A fitted model's guesses for possibly hypothetical materials (not simulated directly):

When Ru/V site exchange in VP₆RuO₂₀ (No. 26) (charge: 0) is calculated with ML-r²SCAN, the total energy change on exchanging the positions of two nearby atoms is 0.44 eV. When the Te_Tm + Tm_Te antisite pair in TmTe (No. 225) (charge: 0) is calculated with ML-r2SCAN+rVV10, the total energy change on exchanging the positions of two nearby atoms is 5.74 eV. When the Pr_Ti + Ti_Pr antisite pair in Ti₃PrN (No. 221) (charge: 0) is calculated with ML-r²SCAN, the total energy change on exchanging the positions of two nearby atoms is 2.25 eV. When the Ge_Y + Y_Ge antisite pair in Y₁₁Ge₁₀ (No. 139) (charge: 0) is calculated with ML-r²SCAN, the total energy change on exchanging the positions of two nearby atoms is 2.76 eV. When the O_Nb + Nb_O antisite pair in LaNb₃O₉ (No. 11) (charge: 0) is calculated with ML-r²SCAN, the total energy change on exchanging the positions of two nearby atoms is 8.95 eV. When Al and Zn on each other's sites in ZnAl3 (Pm-3m) (charge: 0) is calculated with ML-r²SCAN, the total energy change on exchanging the positions of two nearby atoms is 0.11 eV. We ran ML-r²SCAN on the Pt_Ag + Ag_Pt antisite pair in LiPt₂Ag₂ (No. 194) (charge: 0) and found that its total energy change on exchanging the positions of two nearby atoms is 0.38 eV. We ran ML-r²SCAN on the Ti_Sc + Sc_Ti antisite pair in Sc₅Ti₃P₈ (No. 166) (charge: 0) and found that its total energy change on exchanging the positions of two nearby atoms is 0.04 eV. We ran ML-r2SCAN+U on Fr and W on each other's sites in Fr2WF6 (I4/mmm) (charge: 0) and found that its total energy change on exchanging the positions of two nearby atoms is 4.93 eV. We ran ML-r²SCAN on the Hf_Sc + Sc_Hf antisite pair in ScHfN₂ (No. 164) (charge: 0) and found that its total energy change on exchanging the positions of two nearby atoms is -0.15 eV. When Ni and In on each other's sites in BaNi4In2 (I4/mcm) (charge: 0) is calculated with ML-r²SCAN, the total energy change on exchanging the positions of two nearby atoms is 1.29 eV. We ran ML-r2SCAN+rVV10 on the Pb_Sn + Sn_Pb antisite pair in PbSnTe₂ (No. 123) (charge: 0) and found that its total energy change on exchanging the positions of two nearby atoms is -0.04 eV.